Predictions of a model fitted to DFT for real and hypothetical materials (not calculations)

| crystal | method | remark | elastic modulus [GPa] |
|---|---|---|---|
| W$_{67}$N$_{23}$Zn$_{10}$ glass | ML-r2SCAN | a learned potential made the glass; the modulus is about 15% above a fully relaxed glass's | 214 |
| Sb$_{58}$Te$_{18}$Ca$_{16}$Se$_8$ glass | ML-r2SCAN+rVV10 | a learned potential made the glass | 29.9 |
| amorphous Zr34Ti34Mg25La7 oxide | ML-r2SCAN+rVV10 | a learned potential made the glass | 123 |
| ZrO$_2$-SiO$_2$-SrO glass (molar ratio 88:8:4) | ML-r2SCAN+rVV10 | a learned potential made the glass | 129 |
| Se$_{51}$Ga$_{49}$ glass | ML-r2SCAN+rVV10 | a learned potential made the glass | 47.2 |
| amorphous Zr37Al35Hf28 oxide | ML-r2SCAN+rVV10 | a learned potential made the glass | 146 |
| SiO$_2$-Li$_2$O-Al$_2$O$_3$ glass (molar ratio 87.6:9.6:2.8) | ML-r2SCAN+rVV10 | a learned potential made the glass | 68 |
| B$_{68}$N$_{19}$Nb$_{13}$ glass (ρ = 2.158 g/cm³) | ML-r2SCAN+rVV10 | a learned potential made the glass | 233 |
| amorphous Sb70Se30 | ML-r2SCAN+rVV10 | a learned potential made the glass | 27.3 |
| amorphous In63Ge26Sn11 oxide | ML-r2SCAN+rVV10 | a learned potential made the glass | 102 |
| B$_2$O$_3$-SiO$_2$-ZnO glass (molar ratio 33.3:46.7:20) | ML-r2SCAN+rVV10 | a learned potential made the glass | 41.9 |
| amorphous B38Ta28Nb34 | ML-r2SCAN | a learned potential made the glass; the modulus is about 15% above a fully relaxed glass's | 229 |